| crystal | space group | method | remark | estimated band gap [eV] |
|---|---|---|---|---|
| PrMgFeCo$_4$Cu | No. 63 | ML-HSE06 | 4f levels left out | 0.0 |
| lithium strontium orthophosphate (LiSrPO$_4$) | No. 159 | ML-HSE06 | - | 6.7 |
| AgBiCr$_4$O$_{14}$ | No. 79 | ML-GW (G0W0 from r2SCAN) | - | 3.3 |
| Ca$_3$MgO$_4$ | No. 217 | ML-HSE06 | - | 5.7 |
| Cs$_3$CaGa$_2$CuH$_{12}$ | No. 2 | ML-DD-r2SCANH with spin-orbit coupling | - | 5.9 |
| Gd$_3$Bi$_5$O$_{12}$ | No. 217 | ML-HSE06 | - | 4.0 |
| MgMn$_2$As$_4$ | No. 167 | ML-HSE06 | - | 0.0 |
| Y$_8$Bi$_8$Te$_{21}$Se$_3$ | No. 115 | ML-HSE06 | - | 0.7 |
| RuAsSe | No. 7 | ML-HSE06+D3 | - | 1.3 |
| Hg$_2$GeSiS$_4$ | No. 121 | ML-HSE06 | - | 0.9 |
| tin dibromide (SnBr$_2$) | No. 189 | ML-G0W0 with spin-orbit coupling | - | 3.3 |
| Li$_2$CdSnSe$_4$ | No. 121 | ML-HSE06 | - | 2.3 |
| AlB2N3 | Imm2 | ML-HSE06 | - | 3.9 |
| CaGe(PO$_4$)$_2$ | No. 15 | ML-HSE06 | - | 6.5 |
| RaIn2Te2S2 | C2 | ML-HSE06 | - | 2.6 |
| BaAg$_2$Se$_2$ | No. 164 | an ML model of an optimally tuned hybrid with spin-orbit coupling | - | 1.8 |
| Tl$_2$GeSe$_2$S | No. 12 | ML-HSE06 | - | 1.7 |
| Nd2BAlO6 | P21/c | ML-HSE06 | 4f levels left out | 6.1 |
| AgAl$_3$As$_2$Se$_2$ | No. 115 | ML-G0W0 with spin-orbit coupling | - | 2.4 |
| Sr(SCN)$_2$·4H$_2$O | No. 14 | ML-HSE06 | - | 5.6 |
| CaLa2Al2TiO9 | P3c1 | ML-HSE06 | - | 4.8 |
| ordered As$_2$Se$_{2.5}$S$_{0.5}$ | No. 146 | ML-HSE06 | - | 1.9 |
| B$_4$PF$_9$ | No. 62 | ML-G0W0 with spin-orbit coupling | - | 9.9 |
| AlSnSe$_2$ | No. 140 | ML-HSE06 | - | 0.0 |
| Ca4Sb2S | I-42d | ML-HSE06 | - | 1.7 |
| Y2Hf8Te19 | R-3m | ML-HSE06 | - | 0.3 |
| CaCdS$_2$ | No. 166 | ML-HSE06 | - | 3.2 |
| AgCdPSe$_4$ | No. 38 | ML-HSE06 | - | 2.0 |
| NbSbO$_4$ | No. 9 | ML-HSE06 | - | 3.6 |
| MgIn2SSe3 | P1 | ML-HSE06 | - | 2.3 |
| In$_2$Nb$_3$F$_9$ | No. 160 | ML-HSE06 | - | 1.9 |
| Ac$_3$YAs$_2$H$_6$ | No. 12 | ML-HSE06 | - | 1.1 |